TaSbPt3O8 in Pbam was studied in ML-r²SCAN, where its κL (avg., isotopically pure, 300 K, r2SCAN-BTE) equals 14.3 W m-1 K-1.
the Bi(0001)–1L-Bi2Te3 interface was studied in ML-r²SCAN+rVV10 with HSE06 band edges (remark: this method failed a lab check), where its n-type barrier height equals -0.73 eV.
the CuZn(110)–1L-WS2 interface was studied in ML-r²SCAN+rVV10 with HSE06 band edges (remark: this method failed a lab check), where its n-type barrier height equals 0.56 eV.
Within ML-r²SCAN+rVV10, a bilayer of NbRhTe4 (remark: this method failed a lab check) is found to have a work of separation of 0.367 J/m2.
crystalline TaAlC2 on a HfO2 substrate was studied in ML-r²SCAN (remark: a learned potential made the glass; this method failed a lab check), where its effective work function equals 4.41 eV.
Within ML-r²SCAN, Zn2Au8Si in C2/m is found to have a bulk modulus K of 131 GPa.
Within ML-r²SCAN, the (100) surface of Mg6Mn23 in Fm-3m is found to have a surface energy of 1.47 J/m2.
Pu2U3Se5 in P-6m2 was studied in ML-r²SCAN+rVV10, where its E_form equals -1.59 eV per atom.
Within ML-r²SCAN+rVV10, CdSn6Se7 in F-43m (temperature: 300) is found to have a κL (avg., isotopically pure, 300 K, r2SCAN-BTE) of 0.82 W m-1 K-1.
Within ML-r²SCAN and r²SCAN+rVV10, SnCdK2TeSeS2 in Cm is found to have a static dielectric constant of 9.2.
Rh migration by the vacancy mechanism in Rh2CoSb in I4/mmm (path: the easiest) was studied in ML-r²SCAN on a learned potential's paths, where its Em equals 2.16 eV.
Ga2AsP(100) [P-4m2] [zincblende (110)] with a GaAs(111)A [F-43m] overlayer was studied in ML-r²SCAN+rVV10 with HSE06 band edges, where its VBM of GaAs relative to Ga2AsP equals 0.18 eV.